Predictions of a model fitted to DFT.

AgScSeS (P3m1, no. 156)
functional: ML-DFT-r2SCAN
largest shear thickness coupling k2: 7.1 %

Nd₂Co₁₂P₇ (P6̄, no. 174)
functional: ML-DFT-r2SCAN
remark: 4f moments left out
spin polarisation at Fermi level: 44 %

MoRh4Ag3 (I4/mmm)
functional: ML-DFT-r2SCAN
daylight through a 10 nm film: 11.6 %

Mg₅AgSn₄ (P4/nmm, no. 129)
functional: ML-DFT-r2SCAN
interband ε2 (3 eV): 8.8